{"compound": "SrMg2Ni", "space_group": "Cmcm", "system": "Mg and Sr on each other's sites, charge: 0", "method": "ML-r²SCAN", "swap energy ΔE_swap for two nearby atoms [eV]": 1.26}
{"compound": "orthorhombic H6SiC3ONF5", "space_group": "Pnma, No. 62", "method": "ML-HSE06", "predicted band gap [eV]": 7.76}
{"compound": "amorphous Ta0.7In0.3O2.2/4H-SiC gate stack", "method": "ML-r2SCAN with hybrid band edges", "remark": "a learned potential made the glass; this method failed a lab check", "conduction band offset ΔEc (positive if lower in 4H-SiC) [eV]": 0.05}
{"compound": "tetragonal Sc2VGaC", "space_group": "P4/mmm, No. 123", "method": "ML-r²SCAN", "bulk modulus B [GPa]": 120}
{"compound": "orthorhombic NRu", "space_group": "Pmma, No. 51", "system": "(110) slab", "method": "ML-r²SCAN", "vacuum work function [eV]": 4.84}
{"compound": "amorphous Sb25Te5Se60S10", "method": "ML-r2SCAN+rVV10", "remark": "a learned potential made the glass", "volumetric mass density [g/cm^3]": 4.84}
{"compound": "amorphous S88Al7Ta5 oxynitride with 22% N", "method": "ML-r²SCAN", "remark": "a learned potential made the glass", "predicted electronic gap counting tail states [eV]": 2.82}
{"compound": "amorphous Si61Y39 oxynitride with 27% N", "method": "ML-r²SCAN", "remark": "a learned potential made the glass", "formation energy per atom (ΔEf) [eV per atom]": -2.72}
{"compound": "MgAg2Ir", "space_group": "Fm-3m", "system": "(210) surface", "method": "ML-r2SCAN+rVV10", "vacuum work function [eV]": 4.27}
{"compound": "amorphous 19.8Y2O3–34.7SiO2–24SrO–21.6MgO (mol%)", "method": "ML-r²SCAN", "remark": "a learned potential made the glass", "formation energy per atom (ΔEf) [eV per atom]": -3.33}
{"compound": "tetragonal NdPd2Pt5", "space_group": "I4/mmm, No. 139", "system": "(114) slab", "method": "ML-r²SCAN", "vacuum work function [eV]": 4.69}
{"compound": "CaSc2O4(100)/Cu2GeSe3(010)", "method": "ML-r2SCAN+rVV10 with HSE06 band edges", "valence band offset ΔEv (positive if lower in Cu2GeSe3) [eV]": -2.09}
{"compound": "CeC3S6O4", "space_group": "P1", "method": "ML-r2SCAN+rVV10", "electron effective mass m* [m_e]": 29}
{"compound": "amorphous Ge41Se59", "method": "an ML model of a learned potential", "volumetric mass density [g/cm^3]": 4.43}
{"compound": "amorphous 74.4ZnO–11.1Y2O3–14.4WO3 (mol%)", "method": "ML-r²SCAN", "remark": "a learned potential made the glass", "static dielectric constant ε0": 16.0}
{"compound": "LuPO4(100)/GeSe(100) junction", "method": "ML-r2SCAN+rVV10", "remark": "this method failed a lab check", "interfacial work of separation [J/m²]": 0.37}
{"compound": "Bi2YS4F", "space_group": "C2/m", "method": "ML-r²SCAN", "electron effective mass m* [m_e]": 0.42}
{"compound": "monolayer Bi2Se3 on As(01-12)", "method": "ML-r2SCAN+rVV10", "unrelaxed separation energy per unit area [J/m²]": 0.33}
{"compound": "tetragonal SrZr2AgSn", "space_group": "I-4m2, No. 119", "method": "ML-r²SCAN", "modulus of elasticity in shear [GPa]": 27.1}
{"compound": "rhombohedral ZrCu8In3", "space_group": "R3m, No. 160", "method": "ML-r²SCAN", "predicted band gap [eV]": 0.00}
{"compound": "CsPSO6", "space_group": "P4122", "method": "ML-HSE06", "predicted band gap [eV]": 6.65}
{"compound": "LaGaO3–NaSbO3 heterointerface grown on KNbO3(001)", "method": "an ML model of a dielectric-dependent hybrid + SOC", "remark": "this method failed a lab check", "valence band offset ΔEv (positive if lower in NaSbO3) [eV]": 0.52}
{"compound": "tetragonal Y4Si3S", "space_group": "I4/mmm, No. 139", "system": "(104) slab", "method": "ML-BEEF-vdW, on RPBE's structures", "N adsorption energy (BEEF-vdW) [eV]": -1.08}
{"compound": "Na2MgSi5O12 pyroxene", "system": "substitutional aluminum on the magnesium site", "method": "ML-DD-RSH-CAM", "remark": "further charges may be stable", "(+/0) charge transition level above the VBM [eV]": 8.47}
{"compound": "tetragonal GeO2(110)/cubic HfO2(111) junction", "method": "ML-r2SCAN+rVV10", "remark": "this method failed a lab check", "interfacial work of separation [J/m²]": 1.35}
{"compound": "amorphous Pb49Hf35Ta16 oxide", "method": "ML-r2SCAN+rVV10", "remark": "a learned potential made the glass", "formation energy per atom (E_form) [eV per atom]": -2.64}
{"compound": "Suzuki phase Na6CdCl8", "system": "substitutional lithium on the cadmium site", "method": "ML-r2SCAN with HSE06 band edges", "remark": "further charges may be stable", "(0/−) charge transition level above the VBM [eV]": 1.24}
{"compound": "hexagonal SrErAl3SnO3N4", "space_group": "P6_3mc, No. 186", "method": "ML-r2SCANh", "remark": "4f levels left out", "predicted band gap [eV]": 3.48}
{"compound": "orthorhombic SrCaO2", "space_group": "Pnma, No. 62", "system": "(001) slab, from the bulk band edges", "method": "ML-r²SCAN", "ionization potential (IP) [eV]": 5.65}
{"compound": "orthorhombic Cs4CaMo2F12", "space_group": "Pna2_1, No. 33", "method": "ML-r2SCAN+U", "ΔEf [eV per atom]": -3.19}
{"compound": "trigonal Rb3AlH6", "space_group": "P321, No. 150", "method": "ML-r²SCAN", "hole effective mass mp* [m_e]": 1.87}
{"compound": "triclinic YCuBi2", "space_group": "P-1, No. 2", "system": "(010) slab", "method": "ML-r2SCAN+rVV10", "vacuum work function [eV]": 4.16}